# A fitted model's guesses for materials that may not exist (not first-principles results)

ML-r2SCAN+rVV10 gives the (100) surface of Tl3TiO (Pm-3m) a specific surface energy of 0.54 J/m².

ML-r2SCAN+rVV10 gives Ba₄Te₃F₂ (C2/m) (remark: without LO-TO splitting) a highest optical phonon frequency at Γ of 235 cm-1.

ML-DFT-HSE06 gives UO2F2·3H2O (P21/c) a predicted band gap Eg of 4.76 eV.

ML-r2SCAN+rVV10 gives Pb₃O₄(100) [Pbam] on Ga₂AsP(112) [P-4m2] [zincblende (110)] (remark: this method failed a lab check) an ideal work of separation of 1.19 J/m².

ML-DFT-r2SCAN predicts that a single Mn ↔ Pt site swap in Mn₂PtSr (Cmcm) (charge: 0) has an antisite pair formation energy (nearby sites) of 1.27 eV.

ML-DFT-r2SCAN predicts that Mn in Al at 850 K has a GB segregation free energy of -0.09 eV.

ML-r2SCAN+rVV10 with HSE06 band edges gives the rutile-type GeO₂(110)–K(110) interface an n-type barrier height of 0.06 eV.

ML-DD-RSH-CAM gives the point defect S_F in Mg₃Ag₂F₈ (C2/m) (remark: further charges may be stable) a (0/-1) acceptor level above the valence band of 4.42 eV.

ML-r2SCAN+rVV10 with HSE06 band edges gives monolayer WS2 on Cu(110) (remark: this method failed a lab check) an n-type barrier height of 0.56 eV.

ML-r2SCAN+rVV10 gives amorphous Sn65In22Ga13 oxide (remark: a learned potential made the glass) a Young's modulus (Y) of 125 GPa.

ML-r2SCAN+rVV10 gives Pm-3m Ca3SnO(100) on R-3c RhF3(01-12) (remark: this method failed a lab check) an ideal work of separation of 3.03 J/m².

ML-r2SCAN+U predicts that K3U2ZrO9 (P3m1) (at 300 K) has a κ_lat without phonon-isotope scattering of 4.1 W m-1 K-1.

ML-DFT-r2SCAN gives (Al₂O₃)₀.₄₄₉(SiO₂)₀.₄₃₅(MgO)₀.₁₁₆ glass (remark: a learned potential made the glass) a ΔE_form of -3.04 eV atom⁻¹.

ML-DFT (LDA) predicts that AlHfSi2 (R-3m) has a ΔEf of -0.32 eV atom⁻¹.

ML-r2SCAN+rVV10 gives NbGe₂(0001) [P6₂22] on FePt(001) [P4/mmm] (remark: this method failed a lab check) an ideal work of separation of 4.34 J/m².

an ML model of a learned potential predicts that Si₂As₁₅Te₉S₇₄ glass (at.%) has a mass density ρm of 2.77 g/cm^3.

ML-r2SCAN+rVV10 gives the IrSi(010)–Pb(001) interface (remark: this method failed a lab check) an ideal work of separation of 1.76 J/m².

ML-DFT-r2SCAN predicts that a-ZrO₂ covered by Co₃Cr (remark: a learned potential made the glass; this method failed a lab check) has an effective workfunction Φ_eff of 4.33 eV.

ML-DFT-r2SCAN gives VNbY₄Te₄P₄ (F222) a shear modulus G of 41.4 GPa.

ML-DFT-r2SCAN predicts that Sn₄AlCo₃Ba₂ (C2/m) has a shear modulus G of 29.7 GPa.

ML-r2SCAN with HSE06's shift gives amorphous Ge31Nb10As55S4 (remark: a learned potential made the glass; this method failed a lab check) a predicted Tauc gap of 0.86 eV.

ML-DFT-r2SCAN predicts that a-SiO₂ covered by PtZn (remark: a learned potential made the glass; this method failed a lab check) has an effective workfunction Φ_eff of 4.04 eV.

ML-HSEsol predicts that NaGe₃S₅ (P-1) (remark: without LO-TO splitting) has a highest optical phonon frequency at Γ of 432 cm-1.

ML-DFT-HSE06 gives Nb₅Se₈ (C2/m) a predicted band gap Eg of 0.00 eV.